Estimated by a model fitted to DFT

| compound | method | remark | work of separation per unit area [J m⁻²] |
|---|---|---|---|
| film of orthorhombic Nb3B4(001) on orthorhombic Ag3Sn(100) | surrogate r2SCAN+rVV10 | - | 3 |
| film of tetragonal CuAl2(110) on rhombohedral Bi2Te2Se(0001) | surrogate r2SCAN+rVV10 | this method failed a lab check: work of separation | 0.6 |